Surrogate-model predictions

formula  space group  case  functional  result
wurtzite gallium nitride  P6_3mc  cobalt interstitial defect complexed with yttrium replacing gallium  ML-predicted hybrid DFT (HSE06)  binding energy (positive if they attract) (Y_Ga(0) + Co_i(+2) → Y_Ga–Co_i(+2)) 0.22 eV
4H-silicon carbide  P6_3mc  tellurium replacing silicon complexed with scandium replacing silicon  estimated hybrid DFT (HSE06)  binding energy (positive if they attract) (Sc_Si(-1) + Te_Si(0) → Sc_Si–Te_Si(-1)) 0.21 eV